Surrogate-model predictions

With surrogate HSE06, we obtain for a nearest-neighbor pair of Ta substituting for Al and Ca on the Al site in wurtzite AlN (space group P63mc) (remark: shallow levels aren't counted) an energy of the +1/0 transition below the conduction band bottom of 1.52 eV.
With surrogate HSE06, we obtain for the As interstitial in charge state +1 in WS2 (bulk 2H) an energy barrier for diffusion (excluding formation) of 0.92 eV.
With surrogate r2SCAN, we obtain for As_C + V_C complex [-2] in C (space group Fd-3m) (diamond-cubic) a kinetic barrier to long-range diffusion of 7.22 eV.
Calculations on the Hf_Zr-Lu_Zr complex in monoclinic ZrO2 with ML-HSE06 (remark: shallow levels aren't counted) yield a 0/-1 thermodynamic level (from VBM) of 0.5 eV.
Calculations on a Be dopant on a Mo site adjacent to a vanadium interstitial in molybdenite (MoS2) (space group P6_3/mmc) with ML-HSE06 yield an Eb for Be_Mo^{2-} + vanadium_i^{+} ⇌ (Be_Mo-vanadium_i)^{-} (> 0 is attractive) of 2.92 eV.
Calculations on C on the O sublattice paired with Be at a site normally held by Si at nearest-neighbour distance in alpha-quartz SiO2 (space group P3221) with ML-HSE06 yield an energy lowering upon pairing, Be_Si(-1) + C_O(+2) → Be_Si–C_O(+1) of 6.59 eV.
With estimated HSE06, we obtain for the Be_Hf substitutional defect and interstitial Cu side by side in ferroelectric orthorhombic HfO2 a binding energy (positive if they attract) (Fermi level at mid-gap) of 1.63 eV.
With estimated HSE06, we obtain for Ge substituting for Si paired with Ru replacing a Si atom in diamond cubic Si a pair binding energy for a Fermi level at the valence band's top of 0 eV.
With ML-HSE06, we obtain for a single Mo atom replacing Zn and a single P atom replacing Zn on neighbouring sites in wurtzite ZnO a binding energy with the Fermi level at mid-gap of -1.65 eV.
With ML-predicted HSE06, we obtain for Mn on Ga's site next to interstitial C in cubic GaAs a binding energy (positive if they attract) (Mn_Ga(0) + C_i(+1) → Mn_Ga–C_i(+1)) of 0.91 eV.
Calculations on a complex of Cl substituting for C and a Cu interstitial in 4H-SiC (space group P63mc) with ML-estimated HSE06 yield a charge-conserving binding energy for Cl_C(+3) + Cu_i(+1) → Cl_C–Cu_i(+4) of -1.13 eV.
With estimated HSE06, we obtain for Te on N's site next to Zn on Si's site in β-Si3N4 (remark: shallow levels aren't counted) a transition level below conduction band (+1/0) of 4.56 eV.
Calculations on diffusing Ta interstitials with charge +5 in La2O3 (space group P-3m1) (hexagonal) with ML-estimated r2SCAN yield a kinetic barrier to long-range diffusion of 1.78 eV.
With ML-HSE06, we obtain for the La_Sr-Zr_Sr complex in tetragonal SrTiO3 a binding energy (positive if they attract) (La_Sr(+1) + Zr_Sr(0) → La_Sr–Zr_Sr(+1)) of -0.1 eV.
Calculations on a nearest-neighbor pair of a Cu_i interstitial and boron replacing a nitrogen atom in h-BN with estimated HSE06 yield a binding energy of the neutral pair of 3.92 eV.
With surrogate HSE06, we obtain for Fe on the In site beside C at an O site in bixbyite In2O3 (space group Ia-3) (remark: shallow levels aren't counted) a thermodynamic +6/+5 level above the valence band of 0.2 eV.
Calculations on the nearest-neighbour pair of Mg on the In sublattice and a single Mg atom replacing Ga in CuAu-I ordered InGaAs2 (space group P-4m2) (an ordered alloy) with surrogate HSE06 yield a binding energy (positive if they attract) (Mg_Ga(-1) + Mg_In(-1) + 2 h⁺ → Mg_Ga–Mg_In(0)) of -0.06 eV.
With ML-HSE06, we obtain for a Sc atom occupying an Al site beside La at an Al site in alpha-Al2O3 a binding energy of the neutral pair of 0.22 eV.
With estimated HSE06, we obtain for Al on Si's site next to Sb on Si's site in SiGe, ordered as zinc blende (the real alloy is random) a stabilization energy of the pair in Al_Si(-1) + Sb_Si(+1) → Al_Si–Sb_Si(0) of 0.27 eV.
With ML-HSE06, we obtain for a complex of sulfur on the oxygen site and a silicon atom occupying a tin site in rutile SnO2 (remark: shallow levels aren't counted) a transition level above valence band (+2/0) of 1.61 eV.
With surrogate HSE06, we obtain for Co interstitial, q = 0 in AlAs (zinc-blende) a kinetic barrier to long-range diffusion of 0.42 eV.
Calculations on an extra Co atom between lattice sites immediately neighbouring a single Ti atom replacing B in cubic BAs (space group F-43m) with surrogate HSE06 (remark: shallow levels aren't counted) yield a ε(+1/0) − E_V of 1.32 eV.
With ML-estimated HSE06, we obtain for the 1NN complex of interstitial Co with an empty N lattice site in wurtzite GaN (remark: shallow levels aren't counted) a transition level for +3/+2 relative to the VBM of 0.65 eV.
With ML-HSE06, we obtain for P on Sn's site next to a vacancy of O in alpha-SnO (space group P4/nmm) a defect-pair binding energy for P_Sn(-1) + v_O(0) → P_Sn–v_O(-1) of 0.42 eV.